Estimates from a network trained on simulations for known or invented materials (not simulated directly)

The (010) surface of Lu3Si2Se (space group Immm) was studied in ML-r²SCAN, where its electron work function equals 4.06 eV.

Within ML-r²SCAN, the (011) NbFe₂N₂ surface (space group #71) is found to have an electron work function of 4.20 eV.

Within ML-r²SCAN, the (110) surface of Co20Ga3B6 (space group Fm-3m) is found to have an electron work function of 4.57 eV.

Within ML-r²SCAN, the (001) surface of V2Ge5 (space group C2/m) is found to have an electron work function of 4.68 eV.

Within ML-r²SCAN, the (401) Hf₆C₂N₅ surface (space group #12) is found to have an electron work function of 3.11 eV.

Within ML-GGA-PBEsol, the (130) surface of GeAl (space group Cmcm) is found to have an electron work function of 4.44 eV.

The (001) surface of ZrTi3Ge3 (space group C2/m) was studied in ML-r²SCAN, where its electron work function equals 3.81 eV.

the (110) Ta₅Pb₃ surface (space group #15) was studied in ML-r²SCAN, where its electron work function equals 4.20 eV.

Within ML-r²SCAN, the (110) surface of Ru3Ca6Ga (space group Cmc21) is found to have an electron work function of 2.67 eV.

the (101̄1) HfS surface (space group #187) was studied in ML-GGA-PBEsol, where its electron work function equals 3.38 eV.

Within ML-r²SCAN, the (110) Ti₂ZnPd surface (space group #123) is found to have an electron work function of 4.06 eV.

Within ML-r²SCAN, the (001) surface of Ta13Nb2 (space group P42/mnm) is found to have an electron work function of 3.94 eV.